Neural-network predictions (not first-principles results).

ML-r²SCAN run on Mg₁₄MnGa [#38] finished: elastic constant C44 = 26 GPa
ML-r²SCAN run on K₄PbF₆ [#167] finished: elastic constant C44 = 14 GPa